Estimates, from a fitted model

ML-estimated shear modulus [GPa]
LaCdNi4 is 47
Cu2SnO4 is 55
Mo5GeB2 is 140
Cd0.1Ag0.9 is 29
VGe2 is 110
KSr(FeP)4 is 50
ErSnPt (space group Pnma) is 49
CaSn2 is 23
CaH4SeO6 (space group C2/c) is 17
NbTiMn is 58
Sr7Si3TeO16 is 45
Pt8Sm7Ni10 is 54
CuPtS2 is 32
CdCuBiSe3 is 17
Co2Au3 is 48
H2AlSi0.49N0.51 (space group P63/mmc) is 34
CdBiBr0.1Cl0.9O2 is 21